Estimated by a model fitted to DFT

We ran ML-estimated HSE06 on K on Ga's site next to Si on Ga's site in InGaZnO4 (P2/m) (an ordered alloy) (remark: shallow levels aren't counted) and found that its trap depth E_c − E_t (+2/+1) is 2.83 eV.